Compound; Method; Remark; Electron barrier height [eV]
CaTiO3(001) (Pnma) contacted by Cu(110) (Fm-3m); ML-r²SCAN+rVV10 with HSE06 band edges; this method failed a lab check; 0.30